{"formula": "Mg4V12Ni2O27", "sg": "P21/c", "xc": "ML-HSE06", "estimated band gap [eV]": 1.83}
{"formula": "Pd2Ge in contact with Si(110)", "xc": "ML-r2SCAN with HSE06 band edges", "remark": "this method failed a lab check", "electron barrier [eV]": 0.58}
{"formula": "Si2Al2Se6", "sg": "P21/c", "xc": "ML-r2SCAN+D4", "estimated band gap [eV]": 2.62}
{"formula": "K2Ti(BO3)2", "sg": "R-3m", "xc": "ML-r2SCAN+U, with HSE06's ε∞", "static dielectric constant": 11.7}
{"formula": "amorphous Cu85Y15 oxynitride with 7% N", "xc": "ML-HSE06", "remark": "a learned potential made the glass", "estimated gap with tail states [eV]": 3.51}
{"formula": "ZnCd8HgTe10", "sg": "Pca21", "xc": "ML-r2SCAN", "remark": "without LO-TO splitting", "highest zone-center phonon frequency [cm⁻¹]": 173}
{"formula": "Zr3NiCo(130) slab", "sg": "Cmcm", "xc": "ML-RPBE", "adsorption energy of CO by RPBE [eV]": -2.41}
{"formula": "GaSb/In0.4375Al0.5625As0.375Sb0.625 on In0.9375Ga0.0625P(110)", "xc": "ML-HSE06 with spin–orbit coupling", "remark": "this method failed a lab check", "electron barrier from the first layer into the second [eV]": -0.02}
{"formula": "monolayer BiOCl on RuO2(110)", "xc": "ML-r2SCAN+rVV10", "unrelaxed work of separation [J/m²]": 0.43}
{"formula": "Ge16F20N6O8Zn", "sg": "P-1", "xc": "ML-HSE06", "estimated band gap [eV]": 4.06}
{"formula": "Rb2UO4(001) slab", "sg": "I4/mmm", "case": "from the bulk band edges", "xc": "ML-HSE06", "ionization potential [eV]": 4.58}
{"formula": "CaCuPt4", "sg": "P-6m2", "case": "(10-10) surface", "xc": "an ML model of the study of adsorption in HSE06+D4 (starting from r2SCAN's structures)", "adsorption energy of S by HSE06+D4 [eV]": -2.41}
{"formula": "RbK2P", "sg": "Fm-3m", "xc": "ML-HSE06", "estimated band gap [eV]": 1.72}
{"formula": "GdMgSn3", "sg": "Pm-3m", "xc": "ML-r2SCAN+rVV10", "formation energy [eV per atom]": -0.31}
{"formula": "68ZrO2–32SrO glass (mol%)", "xc": "ML-r2SCAN+rVV10", "remark": "a learned potential made the glass", "density [g/cm³]": 5.04}
{"formula": "PbHf0.5Ge0.5O3/Ca0.5Pb0.5Sn0.25Ti0.75O3 interface (substrate: PrScO3(001))", "xc": "an ML model of a dielectric-dependent hybrid with spin–orbit coupling", "remark": "this method failed a lab check", "electron barrier from the first layer into the second [eV]": -0.42}
{"formula": "AcInO3", "sg": "P321", "case": "neutral O vacancy, O-rich", "xc": "ML-r2SCAN", "formation energy [eV]": 4.66}
{"formula": "Cu3VTe4", "sg": "P-43m", "case": "at 300 K", "xc": "ML-r2SCAN+rVV10", "isotopically pure lattice thermal conductivity [W/(m K)]": 7.0}
{"formula": "Bi2Si2O7", "sg": "C2/m", "case": "(201) surface, from the bulk band edges", "xc": "ML-HSE06", "ionization potential [eV]": 6.53}
{"formula": "Y2BiInS6", "sg": "Ibca", "xc": "ML-HSE06", "estimated band gap [eV]": 2.23}
{"formula": "a-Ag23Ge50Te27 (at.%)", "xc": "ML-r2SCAN+rVV10", "remark": "a learned potential made the glass", "formation energy [eV/atom]": 0.13}
{"formula": "Sc5Na2Pt13", "sg": "P-6m2", "xc": "ML-r2SCAN", "bulk modulus [GPa]": 160}
{"formula": "ZrS(001) deposited on rhombohedral MoS2(0001)", "xc": "ML-r2SCAN+rVV10 with HSE06 band edges", "remark": "this method failed a lab check", "electron barrier [eV]": 0.27}
{"formula": "Rb2MnNp2Se6", "sg": "C2/m", "xc": "ML-r2SCAN+rVV10", "mean electron effective mass [electron masses]": 8.3}
{"formula": "olivine-type Ca2GeO4", "case": "In interstitial", "xc": "an ML model of the study of a defect (r2SCAN, against HSE06's band edges)", "remark": "further charges may be stable", "defect's formation energy in mid-gap, under the growth that favours it [eV]": 2.18}
{"formula": "Ni3Sn4 in contact with O-terminated diamond(110)", "xc": "ML-r2SCAN with HSE06 band edges", "remark": "this method failed a lab check", "electron barrier [eV]": 3.92}
{"formula": "CeZrO2S2", "sg": "P21", "xc": "ML-r2SCAN+rVV10", "bulk modulus [GPa]": 124}
{"formula": "Ag2InBS4(010) slab", "sg": "Pmn21", "case": "from the bulk band edges", "xc": "ML-HSE06", "ionization potential [eV]": 6.08}
{"formula": "Ca3Mn2SbPAuN", "sg": "P21/m", "xc": "ML-r2SCAN", "bulk modulus [GPa]": 62}
{"formula": "a-(CaO)0.459(SiO2)0.365(B2O3)0.176", "xc": "ML-r2SCAN", "remark": "a learned potential made the glass", "static dielectric constant": 7.6}
{"formula": "monolayer Bi2Te3 on Cr(110)", "xc": "ML-r2SCAN+rVV10 with HSE06 band edges", "remark": "this method failed a lab check", "electron barrier [eV]": -0.68}
{"formula": "KRbTi2Sb2O8", "sg": "Cc", "xc": "ML-r2SCAN+rVV10", "mean lattice thermal conductivity with one isotope of each element at 300 K by the Boltzmann equation in r2SCAN [W/(m K)]": 1.32}